Values estimated by a neural network for materials that may not exist.

ML-r²SCAN+rVV10 predicts that Sr6Hf5Zr2Zn3Se23 (P-1) has an effective mass (holes) of 0.87 m_e.
ML-r2SCAN meta-GGA gives Cu3 F10 Tl4 (C2) an effective mass (holes) of 5.6 m_e.
ML-r²SCAN+rVV10 predicts that Br6 Cs2 Li1 Pu1 (P3̄m1) has an effective mass (holes) of 24.2 m_e.
ML-r²SCAN+rVV10 predicts that Cs3 I9 P2 (P3̄m1) has an effective mass (holes) of 0.80 m_e.
ML-r2SCAN meta-GGA predicts that Cl9 Hf2 I4 In2 Tc3 (C2/m) has an effective mass (holes) of 2.68 m_e.
ML-r²SCAN+rVV10 predicts that C₄H₁₂SrO₁₀ (P2₁) has an effective mass (holes) of 9.7 m_e.
ML-r²SCAN+rVV10 predicts that Ag2 Ba1 S1 Se3 Si1 (Cm) has an effective mass (holes) of 0.43 m_e.
ML-r2SCAN meta-GGA gives Cs1 Ga1 Li4 O4 (Pbca) an effective mass (holes) of 7.1 m_e.